Estimates, from a fitted model

# ML-estimated Debye θ [kelvins]; ML-estimated thermal conductivity [W/(m K)]; ML-estimated volume per atom V₀ [Å³ per atom]; ML-estimated bulk modulus [GPa]
MgInTe2 182 0.97 29.6 32.1
NbPd<sub>2</sub> 352 48.7 15.30 205
Rb<sub>3</sub>MnCrO<sub>8</sub> 242 1.31 17.33 30.0
LuPd2Si 271 11.4 16.57 143
SiTe<sub>2</sub>O<sub>6</sub> 332 3.19 13.86 40.0
ZrPd<sub>2</sub>Mg 226 17.2 17.16 118
Ce<sub>3</sub>LuTl<sub>3</sub> 148 0.84 29.3 51
AuGe<sub>2</sub>Sn<sub>3</sub> 188 22.1 23.0 68
Sn<sub>8</sub>S<sub>3</sub> 193 11.2 25.9 42.8
Fe<sub>3</sub>NaO<sub>12</sub>V<sub>4</sub> 591 3.20 9.93 192
ScCu0.1Au1.9 257 44.8 17.88 128
LuPtCo<sub>4</sub> (F-43m, No. 216) 306 17.2 13.93 168
FeIn<sub>3</sub>O<sub>6</sub> 447 8.9 12.16 194
LaTa2B2N 424 18.3 13.77 204
TaAsSe 295 5.7 19.01 122
Sr<sub>3</sub>Ga 166 1.54 41.3 19.7
LuTePd4 221 18.1 17.66 125
LaMgAsO 362 4.22 20.0 75
TbBe 293 16.1 19.86 62
Ca<sub>2</sub>Cu<sub>2</sub>NiGe<sub>2</sub>O<sub>2</sub> 330 18.1 14.86 92
NaAs<sub>2</sub>Ru<sub>2</sub> 265 11.8 17.68 70
Re<sub>0.9</sub>Mo<sub>0.1</sub> 381 29.8 14.77 354
CePtBi<sub>2</sub> 171 8.3 26.2 80
Rh<sub>7</sub>Ga<sub>3</sub> (P6<sub>3</sub>mc, No. 186) 331 12.8 13.87 213